Machine-learning estimates, not calculations

P-6m2 MoC(10-10) on P42/nmc HgI2(001) by ML-r²SCAN+rVV10 (remark: this method failed a lab check: work of separation) → work of interfacial separation 0.43 J/m^2